According to ML-hybrid DFT (HSE06), CuIn₃Mg₂As₃O₁₅ (space group P1, no. 1) has a predicted energy gap of 3.55 eV.
At the ML-hybrid DFT (HSE06) level, BaSrCa4Ge4S10 (space group P212121) shows a predicted energy gap of 2.57 eV.